Neural-network predictions (not first-principles results).

Task: estimate the ML-r²SCAN, quasi-harmonic to first order result for cobalt monocarbide [P3m1, No. 156].
Answer: mean linear thermal expansion at 300 K by r2SCAN 7 10⁻⁶/K

Q: What does ML-r²SCAN with HSE06's shift give for amorphous Sc0.74Te0.26O1.145N0.323 (remark: a learned potential made the glass; this method failed a lab check)?
A: The estimated Tauc gap is 3.3 eV.

Task: estimate the ML-r2SCAN meta-GGA result for a (11-20)-oriented Al35O3N33 surface [P3m1, No. 156].
Answer: ionization potential 5.3 eV

Q: What does ML-r²SCAN+U give for NiFe3In3HfO12 [P63mc]?
A: The estimated band gap is 1.9 eV.

Task: estimate the ML-r²SCAN+rVV10 result for Nd3S2Br5 [Pnma, No. 62].
Answer: energy of formation -2.3 eV per atom

Q: What does ML-r²SCAN with HSE06 band edges give for Cu at the O position (Cu_O) in Sb2Si3O9 [P6_3/m, No. 176] (at the chemical potential limit most favorable to the defect) (remark: further charges may be stable)?
A: The formation energy with Fermi level in mid gap is 3.1 eV.

Task: estimate the ML-PBEsol + spin-orbit coupling result for Hf5Sb4 [I4/m].
Answer: resistivity at 300 K 52 μΩ cm

Task: estimate the ML-r²SCAN+rVV10 result for Ba2SeP [Cm, No. 8].
Answer: hole mass 1.0 m_e

Q: What does ML-r²SCAN+rVV10 give for the K-Ir-Sn compound KIrSn [Imma, No. 74]?
A: The estimated band gap is 0.0 eV.

Task: estimate the ML-r2SCAN meta-GGA result for amorphous Y55Ta14N31 (remark: a learned potential made the glass).
Answer: formation energy -0.8 eV/atom

Task: estimate the ML-r2SCAN meta-GGA result for La2Te4RuAu [P-43m, No. 215].
Answer: plasma frequency 2.3 eV

Task: estimate the ML-r²SCAN+U result for FeGeVO5 [Pmm2].
Answer: estimated band gap 1.1 eV